Machine-learning estimates, not calculations

| Compound | Symmetry | System | Functional | Result |
|---|---|---|---|---|
| monoclinic ZrO2 | P21/c | Ti on Zr's site next to interstitial Cu | ML-estimated HSE06 | pair binding energy for a Fermi level at the conduction band's bottom 0.16 eV |
| hexagonal La2O3 | P-3m1, trigonal | complex formed by Hf substituting for La and a vanadium interstitial | ML-HSE06 | complex binding energy for (Hf_{La}-vanadium_{i})^{4+} formed from Hf_{La}^{+} + vanadium_{i}^{3+} (energy released on pairing) 0.35 eV |
| HfZrO4 | Pc | P on Hf's site next to a vacancy of Hf, an ordered alloy | ML-HSE06 | E_B (neutral) 3.89 eV |
| beta-Ga2O3 | C2/m | interstitial Ga next to Ti occupying one Ga site | estimated HSE06 | binding energy in the neutral charge state 0.29 eV |
| polar orthorhombic HfO2 | - | S_O-Y_Hf pair | ML-estimated HSE06 | pair binding energy (S_O(+6) + Y_Hf(-1) → S_O–Y_Hf(+5)) 1.32 eV |
| silicon | - | complex of In substituting for Si and a N atom at an interstitial site | surrogate HSE06 | energy lowering upon pairing, In_Si(-1) + N_i(0) → In_Si–N_i(-1) 0.47 eV |
| α-Al2O3 | - | Si substituting for Al beside Be at an Al site | ML-HSE06 | energy lowering upon pairing, Be_Al(0) + Si_Al(+1) → Be_Al–Si_Al(+1) 0.24 eV |
| wurtzite AlN | - | nearest-neighbour pair of Fe at a site normally held by Al and Zr occupying one Al site | ML-estimated HSE06 | binding energy of the complex formed via Fe_Al(-1) + Zr_Al(-1) → Fe_Al–Zr_Al(-2) 0.38 eV |